Surrogate-model predictions

formula, theory, remark, ideal work of separation [J/m2]
tetragonal PrOCl (001) on top of cubic KF (100), ML-estimated r2SCAN+rVV10, -, 0.17
hexagonal Zr (10-11) on top of cubic LaSn3 (111), ML-estimated r2SCAN+rVV10, -, 2.64
orthorhombic Ni3B (010) on top of cubic LaPd3 (111), ML-estimated r2SCAN+rVV10, -, 3.43
C2/m Nb2Se(001) on Im-3m Nb(100), ML-estimated r2SCAN+rVV10, -, 2.61
P-3m1 Ta2C(10-10) on P4/nmm LiOH(001), ML-estimated r2SCAN+rVV10, this method failed a lab check: work of separation, 1.33
Fd-3m YIr2(111) on I4/mcm V5Si3(110), ML-estimated r2SCAN+rVV10, -, 3.89
tetragonal Y2BiO2 (101) on top of orthorhombic CaAg (010), ML-estimated r2SCAN+rVV10, -, 1.24
tetragonal Hf2Si (101) on top of TiSi2 (001) (Fddd), ML-estimated r2SCAN+rVV10, -, 3.27
cubic HfPdSn (100) on top of cubic MgSe2 (100), ML-estimated r2SCAN+rVV10, -, 1.77
rhombohedral Sb (0001) on top of tetragonal SnO2 (101), ML-estimated r2SCAN+rVV10, this method failed a lab check: work of separation, 0.65
hexagonal ScB2 (10-11) on top of monoclinic MoTe2 (001), ML-estimated r2SCAN+rVV10, -, 0.85
cubic Pd (111) on top of orthorhombic PdSi (011), ML-estimated r2SCAN+rVV10, -, 3.75
tetragonal Ti5Si4 (100) on top of hexagonal NiSb (0001), ML-estimated r2SCAN+rVV10, -, 3.88
I4/mmm Ba2PbO4(112) on P63/mmc GaS(0001), ML-estimated r2SCAN+rVV10, -, 0.29
Fd-3m ScNi2(111) on P63/mmc Sr(10-11), ML-estimated r2SCAN+rVV10, -, 2.23
hexagonal Co (10-10) on top of orthorhombic Sb2Se3 (101), ML-estimated r2SCAN+rVV10, this method failed a lab check: work of separation, 2.12
orthorhombic Ti3B4 (001) on top of rhombohedral RbDyO2 (10-11), ML-estimated r2SCAN+rVV10, this method failed a lab check: work of separation, 1.16
TiSi2 (021) (Cmcm) on top of cubic ZrCoBi (110), ML-estimated r2SCAN+rVV10, this method failed a lab check: work of separation, 2.35
tetragonal CuPN2 (101) on top of cubic MgSe (100), ML-estimated r2SCAN+rVV10, -, 1.16
rhombohedral Bi4Se3 (0001) on top of trigonal SiO2 (10-10), ML-estimated r2SCAN+rVV10, this method failed a lab check: work of separation, 1.07
cubic YPd3 (110) on top of cubic Ir (111), ML-estimated r2SCAN+rVV10, -, 3.67
Cu(001) on Ta2C(0001) (anti-CdI2 structure), ML-estimated r2SCAN+rVV10, "this method has passed no lab check, and failed one on pairs that react", 4.74
cubic Pb (100) on top of orthorhombic Sr3GeO (100), ML-estimated r2SCAN+rVV10, this method failed a lab check: work of separation, 0.95
trigonal Ba3MgNb2O9 (10-12) on top of cubic KZnF3 (110), ML-estimated r2SCAN+rVV10, -, 2.21
cubic Cs2TeBr6 (100) on top of tetragonal Cu2ZnSnSe4 (001), ML-estimated r2SCAN+rVV10, -, 0.38
P63/mmc Er(10-10) on P63/mmc VP(10-10), ML-estimated r2SCAN+rVV10, -, 3.34
orthorhombic FeB (210) on top of cubic LiF (100), ML-estimated r2SCAN+rVV10, this method failed a lab check: work of separation, 0.45
cubic Na (110) on top of monoclinic ZnAs2 (010), ML-estimated r2SCAN+rVV10, this method failed a lab check: work of separation, 0.78
tetragonal Ti2N (111) on top of orthorhombic RuGa2 (111), ML-estimated r2SCAN+rVV10, this method failed a lab check: work of separation, 3.18
orthorhombic Nb2C (011) on top of hexagonal Mg (10-11), ML-estimated r2SCAN+rVV10, -, 2.4
Pm-3m ErMg(110) on R-3m KHoS2(10-14), ML-estimated r2SCAN+rVV10, this method failed a lab check: work of separation, 1.31
rhombohedral MgPdF6 (11-20) on top of TiO2 (101) (P42/mnm), ML-estimated r2SCAN+rVV10, -, 0.83